Machine-learning estimates, not calculations

Formula	System	Theory	Result
monoclinic HfO2	S on O's site next to interstitial Na	ML-HSE06	binding energy (positive if they attract) (S_O(+4) + Na_i(+1) → S_O–Na_i(+5)) -0.58 eV
β-Ga2O3	Ca_Ga substitutional defect in the first coordination shell of the I_O substitutional defect	surrogate HSE06	binding energy with the Fermi level at the host's own trapped hole's level 1.92 eV